# Surrogate-model predictions for materials that may not exist

| Compound | Functional | Remark | n-type barrier height [eV] |
|---|---|---|---|
| nickel subsulfide (10-11)/barium orthotitanate (10-1) stack | ML-r2SCAN+rVV10 with HSE06 band edges | this method failed a lab check | 2.69 |
| Ti3AlN(110)/zirconium molybdate (001) stack | ML-r2SCAN+rVV10 with HSE06 band edges | this method failed a lab check | 0.40 |
| MgAu(111)/RbSmS2(10-14) stack | ML-r2SCAN+rVV10 with HSE06 band edges | this method failed a lab check; 4f levels left out | 0.70 |
| tetragonal molybdenum dioxide (001)/copper selenophosphate (010) stack | ML-r2SCAN+rVV10 with HSE06 band edges | this method failed a lab check | 0.46 |